{"formula": "B12H13PTe4", "sg": "P-1", "xc": "ML-r²SCAN+rVV10", "effective mass of electrons [m₀]": 1.50}
{"formula": "InₓGa₁₋ₓAs (x = 0.5625)/InₓAl₁₋ₓAs (x = 0.5) interface (substrate: InAs₀.₇₅P₀.₂₅(001))", "xc": "ML-HSE06 + SOC", "remark": "this method failed a lab check", "conduction band lineup (In₀.₅Al₀.₅As measured from In₀.₅₆₂₅Ga₀.₄₃₇₅As) [eV]": 0.56}
{"formula": "Au3Cu on amorphous HfO2", "xc": "ML-r2SCAN", "remark": "a learned potential made the glass; this method failed a lab check", "effective metal work function [eV]": 4.61}
{"formula": "Sr3ScCrIn4O12", "sg": "Pnma", "case": "at 300 K", "xc": "ML-r2SCAN", "kL (no isotope scattering) [W/(m K)]": 4.0}
{"formula": "RbPaN2", "sg": "R-3m", "xc": "ML-r2SCAN", "incompressibility [GPa]": 96}
{"formula": "In2 Ir2 Mg1", "sg": "Immm, No. 71", "xc": "ML-r2SCAN", "shear modulus [GPa]": 53}
{"formula": "Sr-doped hcp-Co at 600 K", "xc": "ML-r2SCAN", "Gibbs energy of GB segregation [eV]": -1.86}
{"formula": "Y6NaSe5", "sg": "C2/m", "case": "(10-1) surface", "xc": "ML-r2SCAN", "WF [eV]": 2.61}
{"formula": "Si1 W7", "sg": "R3m, No. 160", "xc": "ML-r2SCAN", "estimated E_gap [eV]": 0.00}
{"formula": "Hf3 N2 S3", "sg": "Cm, No. 8", "case": "vacant sulfur site (VS), growth conditions giving the lowest defect formation energy", "xc": "ML-r²SCAN with HSE06 band edges", "remark": "further charges may be stable", "midgap formation energy [eV]": 1.69}
{"formula": "Ca₃SnO(100) on a MgH₂(100) substrate", "xc": "ML-r²SCAN+rVV10 with HSE06 band edges", "valence band lineup (Ca₃SnO measured from MgH₂) [eV]": 4.53}
{"formula": "O7 Sc2 Sn2", "sg": "P2₁/m, No. 11", "xc": "ML-HSE06, on the structure from r²SCANh", "high-frequency dielectric constant (HSE06)": 3.72}
{"formula": "C2 Nb4 Si1(130) surface", "sg": "Cmcm, No. 63", "xc": "ML-RPBE", "DFT-RPBE adsorption energy E_ads of H [eV]": -1.08}
{"formula": "RbPd2O3", "sg": "R-3m", "xc": "ML-r²SCAN+D4", "estimated E_gap [eV]": 0.73}
{"formula": "BaNi2(AsO4)2", "sg": "R-3", "case": "(0001) surface", "xc": "ML-r²SCAN+U", "IP [eV]": 5.21}
{"formula": "Hg₀.₅₆₂₅Cd₀.₃₁₂₅Mg₀.₁₂₅Te/Cd₀.₈₇₅Mg₀.₁₂₅Se₀.₁₈₇₅Te₀.₈₁₂₅ interface (substrate: Hg₀.₆₂₅Zn₀.₃₇₅Te(110))", "xc": "ML-HSE06 + SOC", "remark": "this method failed a lab check", "valence band lineup (Hg₀.₅₆₂₅Cd₀.₃₁₂₅Mg₀.₁₂₅Te measured from Cd₀.₈₇₅Mg₀.₁₂₅Se₀.₁₈₇₅Te₀.₈₁₂₅) [eV]": 0.42}
{"formula": "Hf2 S1 Si3", "sg": "Cmcm, No. 63", "xc": "ML-r2SCAN", "plasma frequency [eV]": 3.24}
{"formula": "Sr3HoRhO6", "sg": "R-3c", "xc": "ML-r2SCAN", "optical dielectric constant": 4.42}
{"formula": "W(110) on V2O5(001) (shcherbinaite structure)", "xc": "ML-r²SCAN+rVV10 with HSE06 band edges", "Schottky barrier Φn [eV]": 0.37}
{"formula": "glassy Co–Y–P (54 at.% Co, 18 at.% Y and 28 at.% P)", "xc": "ML-r2SCAN", "remark": "a learned potential made the glass", "energy of formation from the elements [eV per atom]": -0.54}
{"formula": "CuMgGaTe3", "sg": "P2", "xc": "ML-r2SCAN", "remark": "without LO-TO splitting", "top zone-centre optical mode [cm^-1]": 270}
{"formula": "Ti2Nb2VSiC2", "sg": "P-6m2", "xc": "ML-r2SCAN", "shear modulus [GPa]": 109}
{"formula": "c-BN(001) contacted by NbAl₃", "xc": "ML-r²SCAN with HSE06 band edges", "remark": "this method failed a lab check", "Schottky barrier Φn [eV]": 3.02}
{"formula": "Al3 Hf2 La2 Li1 O12", "sg": "I4₁/acd, No. 142", "xc": "ML-HSE06", "estimated E_gap [eV]": 5.88}